Estimated by a model fitted to DFT

Calculations on Mo on Ga's site next to Si on Ga's site in wurtzite GaN in P63mc with ML-predicted HSE06 (remark: shallow levels aren't counted) yield a transition level above valence band (+3/+2) of 1.06 eV.

With estimated r2SCAN, we obtain for As hopping between interstitial positions in ZrO₂ (zirconia) in P2₁/c (monoclinic, charge state +1) a migration barrier of 2.76 eV.

With ML-HSE06, we obtain for the W_C–Cl_C center in 3C-silicon carbide in F4̄3m a binding energy (positive if they attract) (Cl_C(+1) + W_C(+1) + 2 e⁻ → Cl_C–W_C(0)) of 0.43 eV.

Calculations on the Liᵢ–F_O center in alpha-quartz silica in P3₂21 with estimated HSE06 (remark: shallow levels aren't counted) yield a transition level below conduction band (0/-2) of 0.12 eV.

Calculations on Ga on Zr's site next to In on Zr's site in HfZrO4 in Pc (an ordered alloy) with surrogate HSE06 yield a binding energy (positive if they attract) (Ga_Zr(-1) + In_Zr(-1) → Ga_Zr–In_Zr(-2)) of -0.02 eV.

Calculations on Cd hopping between interstitial positions in HfO₂ (hafnium oxide) in P2₁/c (monoclinic, charge state +1) with surrogate HSE06 yield a migration barrier of 2.41 eV.

Calculations on the Li_Al–C_O center in alpha-alumina with ML-HSE06 (remark: shallow levels aren't counted) yield a transition level above valence band (+5/+4) of 0.39 eV.

With ML-predicted HSE06, we obtain for Sr hopping between interstitial positions in InP (indium phosphide) (charge state +2) a migration barrier of 1.39 eV.

With estimated HSE06, we obtain for the Ge_Si–Al_Si center in zircon-type hafnium silicate a binding energy (positive if they attract) (between neutral defects) of 0.07 eV.

Calculations on Cl on O's site next to Si on O's site in wurtzite ZnO in P63mc with surrogate HSE06 yield a binding energy (positive if they attract) (Cl_O(+1) + Si_O(0) → Cl_O–Si_O(+1)) of 0.17 eV.

With ML-HSE06, we obtain for diffusion of Mg-site Ge via Mg vacancies in MgO (magnesium oxide) (charge state 0) a migration barrier of 2.57 eV.

Calculations on vanadium hopping between interstitial positions in Sc₂O₃ (scandium oxide) in Ia3̄ (bixbyite, charge state +3) with ML-r2SCAN yield a migration barrier of 1.94 eV.

With ML-estimated HSE06, we obtain for the Zn_W–Ti_W center in 2H-tungsten diselenide (remark: shallow levels aren't counted) a transition level below conduction band (-2/-3) of 0.13 eV.

Calculations on Ga hopping between interstitial positions in SnO₂ (tin dioxide) in P4₂/mnm (rutile, charge state +1) with estimated r2SCAN yield a migration barrier of 0.54 eV.

With surrogate HSE06, we obtain for Cd on Si's site next to H on Si's site in zinc-blende SiGe in F-43m (an ordered alloy) a binding energy (positive if they attract) (Cd_Si(0) + H_Si(-1) → Cd_Si–H_Si(-1)) of 0.92 eV.

Calculations on the Na_Cu–Ge_Cu center in cuprite cuprous oxide with ML-estimated HSE06 (remark: shallow levels aren't counted) yield a transition level above valence band (0/-1) of 1.92 eV.

With ML-predicted HSE06, we obtain for the S_Te–I_Te center in ZnTe (zinc telluride) a binding energy (positive if they attract) (between neutral defects) of 0.12 eV.

Calculations on the Coᵢ–Ga_In center in bixbyite indium oxide in Ia3̄ with ML-HSE06 yield a binding energy (positive if they attract) (Fermi level at mid-gap) of 0.37 eV.

Calculations on the Cu_Al–C_As center in AlAs (aluminum arsenide) with surrogate HSE06 yield a binding energy (positive if they attract) (C_As(-1) + Cu_Al(-1) → C_As–Cu_Al(-2)) of -0.48 eV.

With estimated HSE06, we obtain for the Mnᵢ–P_O center in cubic yttrium oxide in Ia3̄ a binding energy (positive if they attract) (P_O(-1) + Mn_i(0) → P_O–Mn_i(-1)) of 0.56 eV.

With ML-predicted HSE06, we obtain for the Si_Al–C_Al center in AlN (aluminum nitride) (remark: shallow levels aren't counted) a transition level above valence band (0/-1) of 4.52 eV.

Calculations on Ta on Ga's site next to interstitial O in beta-Ga2O3 in C2/m with surrogate HSE06 yield a binding energy (positive if they attract) (Fermi level at the host's own trapped hole's level) of -0.87 eV.

With ML-predicted HSE06, we obtain for the W_Ga–F_As center in GaAs (gallium arsenide) (remark: shallow levels aren't counted) a transition level above valence band (+1/0) of 1.04 eV.

Calculations on the P_Si–O_Si center in Si (silicon) with ML-estimated HSE06 yield a binding energy (positive if they attract) (Fermi level at the conduction band's bottom) of 1.75 eV.